Approximate values from a learned model for possibly hypothetical materials (not simulated directly).

With ML-r2SCAN+rVV10, we obtain for amorphous N65Mg23Si12 oxide (remark: a learned potential made the glass) a density of 3.19 g/cm³.
Calculations on a carbon substitutional on arsenic in ordered Mg0.5Cd0.5GeAs2 (I-4) with ML-HSE06 (remark: further charges may be stable) yield a transition level above valence band (0/-1) of 0.01 eV.
With ML-r2SCAN with HSE06's shift, we obtain for Ge–Zn–Bi–O glass (16.1 at.% Ge, 13 at.% Zn, 10.2 at.% Bi and 60.6 at.% O) (remark: a learned potential made the glass; this method failed a lab check) an estimated Tauc gap of 3.78 eV.
Calculations on YNi deposited on β-Ga2O3(-201) with ML-r2SCAN yield an interface energy of -5.02 J/m².
With ML-r2SCAN+rVV10, we obtain for Os(0001)/rock salt-type BaO(001) (remark: this method failed a lab check) a work of separation of 0.98 J/m².
Calculations on the Ca1 K1 Sb1 (10-12) surface (P63mc) with ML-r2SCAN yield a surface energy of 0.47 J/m².
Calculations on the Ca2 Cl1 Li1 O6 (001) surface (P21/c) (from the bulk band edges) with ML-HSE06 yield an ionization energy of 6.04 eV.
With ML-r2SCAN+rVV10 with HSE06 band edges, we obtain for K(110) on Zr-ended CaZrO3(010) (orthorhombic perovskite structure) an electron barrier of 0.71 eV.
Calculations on the interface of Al0.25In0.75As with InP, strained to In0.625Al0.375As (001) with ML-HSE06 with spin–orbit coupling (remark: this method failed a lab check) yield a hole barrier from the first layer into the second of 0.32 eV.
Calculations on GeSbTeSe glass (atomic ratio Ge:Sb:Te:Se = 37:28:16:19) with ML-HSE06 (remark: a learned potential made the glass) yield an estimated gap without tail states of 1.31 eV.
With an ML model of a dielectric-dependent hybrid with spin–orbit coupling, we obtain for the interface of NaTaO3 with Ba0.5Sr0.5Hf0.25Ti0.75O3, strained to LSAT (001) (remark: this method failed a lab check) a hole barrier from the first layer into the second of -0.50 eV.
Calculations on Hf–Sc–Zr–O glass (15.2 at.% Hf, 12.4 at.% Sc, 7.8 at.% Zr and 64.6 at.% O) with ML-r2SCAN+rVV10 (remark: a learned potential made the glass) yield a Young's modulus of 143 GPa.
Calculations on the (01-18) surface of Y7LuBi2Au2C4 (R-3m) with ML-r2SCAN yield a surface energy of 1.00 J/m².
Calculations on Ag1 Cl2 Na1 O4 Sr4 (P21/c) with ML-r2SCAN yield a formation energy of -2.44 eV per atom.
Calculations on Ca1 H1 In1 Ni1 O1 S3 (R3m) with ML-HSE06+D3 yield an estimated band gap of 2.05 eV.
With an ML model of a learned potential, we obtain for amorphous Ga24S76 a density of 2.62 g/cm³.